Calculated results with some random noise added

According to approximate HSE06, As substituting N and migrating via a N vacancy [+1] in BN (zinc-blende) has a migration enthalpy (in all three dimensions) of 7.56 eV.
At the approximate r2SCAN level, S_O bound to a nearest-neighbour O vacancy with charge +2 in ZrO2 [P21/c] (monoclinic) shows a diffusion barrier (within the (1 0 0) plane) of 1.95 eV.
At the approximate r2SCAN level, the interstitial N atom in fcc Rh shows a migration barrier (in all three dimensions) of 1.57 eV.
At the approximate HSE06 level, Si interstitial in the +2 charge state in LiTaO3 [R3c] (rhombohedral) shows a migration energy (in all three dimensions) of 2.93 eV.
At the approximate r2SCAN level, Ti hopping via vacancies in GaSb [F-43m] (zinc-blende, on Ga's site, paired with a vacancy of Ga, charge -2) shows a migration barrier (in all three dimensions) of 1.34 eV.
At the approximate r2SCAN level, substitutional Hf on the Al sublattice diffusing with a Al vacancy carrying total charge -2 in Al2O3 (corundum) shows a rate-limiting migration barrier (within the (0 0 1) plane) of 2.54 eV.
At the approximate r2SCAN level, interstitial chlorine diffusion in Si2N2O [Cmc21] (orthorhombic, charge -1) shows a diffusion barrier (along [0 0 1]) of 0.7 eV.
According to approximate r2SCAN, the -4 state of the Zn_La–V_La complex in hexagonal La2O3 (remark: The guest and the vacancy have formal charges of one sign, so they may repel, and be kept together only by the definition) has an energy barrier for diffusion (excluding formation) (within the (0 0 1) plane) of 1.58 eV.
According to approximate HSE06, the -1 state of F on interstitial sites in InGaZnO4 (ordered crystalline) has a hopping barrier for long-range diffusion (along [0 1 0]) of 1.24 eV.
According to approximate HSE06, La in interstitial configuration with charge +3 in InGaAs2 [P-4m2] (ordered zinc-blende) has an activation energy for migration (within the (0 0 1) plane) of 1.09 eV.
At the approximate r2SCAN level, the F interstitial in charge state -1 in TiO2 (rutile) (remark: In r2SCAN a form with the displaced host atom further from the guest, or the host further rearranged, lies up to 0.2 eV below the lowest compact form) shows a long-range migration barrier (along [0 0 1]) of 0.23 eV.
At the approximate r2SCAN level, S substituting O and migrating via a O vacancy, q = +2 in SrTiO3 [I4/mcm] (tetragonal) shows a migration energy (in all three dimensions) of 1.14 eV.
According to approximate r2SCAN, He atom at an interstitial site in TiN [Fm-3m] (rock-salt) has a migration energy (in all three dimensions) of 0.77 eV.
At the approximate r2SCAN level, Mn migration by the interstitial mechanism in GaN [P63mc] (wurtzite, charge +2, unpaired electrons: 5) shows a hopping barrier for long-range diffusion (within the (0 0 1) plane) of 1.99 eV.
At the approximate r2SCAN level, interstitially diffusing Sn, q = +2 in rock-salt MgO shows a hopping barrier for long-range diffusion (in all three dimensions) of 1.38 eV.
According to approximate HSE06, Si substituting Cd and migrating via a Cd vacancy in the 0 charge state in zinc-blende CdTe has a diffusion barrier (in all three dimensions) of 2.18 eV.
According to approximate r2SCAN, mobile interstitial Ca in the +2 charge state in 3C-SiC has a long-range migration barrier (in all three dimensions) of 1.44 eV.
According to approximate r2SCAN, Ar_i with charge 0 in BeO (wurtzite) has a kinetic barrier to long-range diffusion (in all three dimensions) of 1.25 eV.
According to approximate HSE06, C_Si bound to a nearest-neighbour Si vacancy with charge -1 in Si [Fd-3m] (diamond-cubic, unpaired electrons: 1) has a migration barrier (in all three dimensions) of 2.59 eV.
At the approximate r2SCAN level, Sc_In–V_In pair in the -3 charge state in InP [F-43m] (zinc-blende) shows an energy barrier for diffusion (excluding formation) (in all three dimensions) of 1.65 eV.
According to approximate HSE06, interstitial silicon diffusion in Y2O3 [Ia-3] (bixbyite, charge +4) has an energy barrier for diffusion (excluding formation) (in all three dimensions) of 3.31 eV.
According to approximate r2SCAN, Cr migration by the interstitial mechanism in SiO2 [P3221] (α-quartz, charge +2, unpaired electrons: 4) has a hopping barrier for long-range diffusion (along [0 0 1]) of 0.65 eV.
At the approximate r2SCAN level, Ni_int [+1] in Ga2O3 (β-phase, unpaired electrons: 1) shows a migration enthalpy (along [0 1 0]) of 0.34 eV.